crystal & space group & functional & r²SCAN energy gap with spin-orbit interaction [eV] \\
\hline
Rb$_4$CdTeO$_6$ & P1, #1 & ML-r2SCAN+SOC & 2.36 \\